Estimates for ideal, clean interfaces

Formula & Method & Remark & Work of separation [J/m²] \\
\hline
zirconium(0001)–MnP-structured nickel germanide (111) interface & ML-predicted r2SCAN+rVV10 & this method has passed no lab check, and failed one on pairs that react & 3.7 \\
cubic indium antimonide (110) with a palmierite-type barium orthovanadate (01-12) overlayer & ML-predicted r2SCAN+rVV10 & - & 0.3 \\
tetragonal dinickel boride (101) with a hexagonal magnesium(10-11) overlayer & ML-predicted r2SCAN+rVV10 & - & 3 \\
tin selenide (111) (Cmcm) with a rhombohedral CuRhO2(10-11) overlayer & ML-predicted r2SCAN+rVV10 & - & 1.4 \\
rhombohedral RbNdSe2(0001) with a cubic indium phosphide (110) overlayer & ML-predicted r2SCAN+rVV10 & - & 0.2 \\
rhombohedral RbSmO2(0001) with a cubic iridium(111) overlayer & ML-predicted r2SCAN+rVV10 & this method failed a lab check: work of separation & 0.6 \\
rhombohedral RbTmO2(10-14) with a hexagonal ruthenium(10-10) overlayer & ML-predicted r2SCAN+rVV10 & this method failed a lab check: work of separation & 1.3 \\
rhombohedral ferric oxide (10-11) with a CsCl-type TbMg(100) overlayer & ML-predicted r2SCAN+rVV10 & this method failed a lab check: work of separation & 4 \\
I-42d CaGeN2(100) on P42/nmc ZrO2(100) & ML-predicted r2SCAN+rVV10 & - & 2.1 \\
trigonal zirconium ditelluride (0001) with a hexagonal Pt2Si3(0001) overlayer & ML-predicted r2SCAN+rVV10 & - & 1.1 \\
rhombohedral Y6WO12(01-12) with a cubic rubidium oxide (110) overlayer & ML-predicted r2SCAN+rVV10 & - & 1.6 \\
trigonal BaMg2P2(0001) with an orthorhombic yttrium monosilicide (010) overlayer & ML-predicted r2SCAN+rVV10 & this method failed a lab check: work of separation & 1.5 \\
I41md NbAs(101) on Cmcm ZrTe5(010) & ML-predicted r2SCAN+rVV10 & - & 0.7 \\
Fm-3m Ni(110) on P-31m Li2ZrF6(10-10) & ML-predicted r2SCAN+rVV10 & this method failed a lab check: work of separation & 0.5 \\
monoclinic titanium trisulfide (001) with a cubic SrTl(110) overlayer & ML-predicted r2SCAN+rVV10 & this method failed a lab check: work of separation & 1.2 \\
body-centered cubic niobium(111) with a bct indium(101) overlayer & ML-predicted r2SCAN+rVV10 & - & 2.9 \\
F-43m AlSb(100) on I4/mmm Sr2TiO4(001) & ML-predicted r2SCAN+rVV10 & - & 1.1 \\
cubic lutetium titanate (110) with a cubic Pd3Sn(110) overlayer & ML-predicted r2SCAN+rVV10 & this method failed a lab check: work of separation & 1 \\
cubic iron(110) with a trigonal platinum diselenide (0001) overlayer & ML-predicted r2SCAN+rVV10 & - & 1.9 \\
high-temperature barium metasilicate (001) with a CrB-type tantalum monoboride (111) overlayer & ML-predicted r2SCAN+rVV10 & this method failed a lab check: work of separation & 1 \\
zircon-type NbBO4(110) with a rhombohedral PtTe(0001) overlayer & ML-predicted r2SCAN+rVV10 & this method failed a lab check: work of separation & 0.3 \\
cubic calcium sulfide (100) with a hexagonal indium nitride (10-10) overlayer & ML-predicted r2SCAN+rVV10 & - & 0.9 \\
CdI2-type palladium ditelluride (0001) with a Fe2P-type palladium silicide (11-21) overlayer & ML-predicted r2SCAN+rVV10 & - & 1.3 \\
I-4 Cu2ZnSnS4(001) on I4/mmm Ba4As2O(001) & ML-predicted r2SCAN+rVV10 & - & 2.1 \\
hexagonal tungsten disulfide (0001) with a L-Mg2NF(101) overlayer & ML-predicted r2SCAN+rVV10 & - & 0.4 \\
mullite-type Bi2Al4O9(010) with a monoclinic hafnium tritelluride (001) overlayer & ML-predicted r2SCAN+rVV10 & this method failed a lab check: work of separation & 0.2 \\
hexagonal niobium disilicide (0001) with an orthorhombic scandium monogermanide (010) overlayer & ML-predicted r2SCAN+rVV10 & - & 2.8 \\
rhombohedral KYS2(10-14) with a rhombohedral PdCoO2(0001) overlayer & ML-predicted r2SCAN+rVV10 & this method failed a lab check: work of separation & 1.9 \\
Fm-3m NaBr(110) on P63/mmc SrCuAs(10-10) & ML-predicted r2SCAN+rVV10 & - & 0.4 \\
polar orthorhombic zirconia(100) with a rhombohedral KLaO2(10-14) overlayer & ML-predicted r2SCAN+rVV10 & - & 1.3 \\
cubic cesium hexachloroplumbate(IV) (100) with a cubic rubidium hexachlorotellurate (100) overlayer & ML-predicted r2SCAN+rVV10 & - & 0.5 \\
rhombohedral neodymium aluminate (10-14) with a cubic lithium chloride (100) overlayer & ML-predicted r2SCAN+rVV10 & - & 0.7 \\